Machine-learning estimates, not calculations

theta-Al2O3 (C2/m), Hf on Al's site next to interstitial Cr; estimated HSE06 (remark: shallow levels aren't counted); thermodynamic charge transition level (+2/+1) from the valence band 3.87 eV
4H-SiC, complex of substitutional Al on the Si site and Fe substituting for Si at nearest-neighbour separation; ML-estimated HSE06 (remark: shallow levels aren't counted); ε(+1/0) referenced to the valence band edge 0.12 eV
monoclinic HfO2 (P21/c), single La atom replacing Hf paired with the Ni_Hf substitutional defect at nearest-neighbour distance; ML-estimated HSE06 (remark: shallow levels aren't counted); (0/-1) level measured from the valence band maximum 1.24 eV
wurtzite AlN, single Be interstitial with Ge occupying one Al site as its nearest neighbour; ML-HSE06 (remark: shallow levels aren't counted); transition level above valence band (+1/-1) 4.6 eV
monoclinic ZrO2, nearest-neighbor pair of S in place of one O atom and Ga in place of one Zr atom; ML-estimated HSE06 (remark: shallow levels aren't counted); transition level above valence band (+1/-1) 2.23 eV
diamond, nearest-neighbour configuration of the N-on-C substitution and the Bi-on-C substitution; ML-estimated HSE06 (remark: shallow levels aren't counted); thermodynamic charge transition level (+2/+1) from the valence band 1.7 eV
bixbyite In2O3, Ge_In substitutional defect directly beside Be occupying one In site; surrogate HSE06 (remark: shallow levels aren't counted); transition level above valence band (+1/0) 0.96 eV
InGaZnO4 (P2/m), extra Co atom between lattice sites with an extra N atom between lattice sites as its nearest neighbour, an ordered alloy; ML-HSE06 (remark: shallow levels aren't counted); transition level above valence band (+3/+2) 0.61 eV